Ca2Zn5Ge [Cmcm] by ML-DFT (r2SCAN) -> Drude plasma energy (maximum over directions) 4.2 eV
RuAlSb [Cmce] by ML-r2SCAN+rVV10 -> Drude plasma energy (maximum over directions) 2.6 eV
Nb4CP [C2/c] by ML-DFT (r2SCAN) -> Drude plasma energy (maximum over directions) 3.8 eV
MnNbTe5 [P2_1/m] by ML-r2SCAN+rVV10 -> Drude plasma energy (maximum over directions) 2.8 eV
ScTiNi4ZnGa [P4/mmm] by ML-DFT (r2SCAN) -> Drude plasma energy (maximum over directions) 4.9 eV
Mn4Co3Pd [I4/mmm] by ML-DFT (r2SCAN) -> Drude plasma energy (maximum over directions) 4.6 eV
MnCoRh2 [Imma] by ML-DFT (r2SCAN) -> Drude plasma energy (maximum over directions) 5.4 eV
Rh2As [P-62m] by ML-DFT (r2SCAN) -> Drude plasma energy (maximum over directions) 3.1 eV
Ca2IrB10 [Pbam] by ML-DFT (r2SCAN) -> Drude plasma energy (maximum over directions) 3.3 eV
SrCo4Ge6 [I-42m] by ML-DFT (r2SCAN) -> Drude plasma energy (maximum over directions) 2.9 eV
Ba12NiCu5 [C2/m] by ML-r2SCAN+rVV10 -> Drude plasma energy (maximum over directions) 2.1 eV
Sr2Sc2Sb2O [I4/mmm] by ML-DFT (r2SCAN) -> Drude plasma energy (maximum over directions) 2.2 eV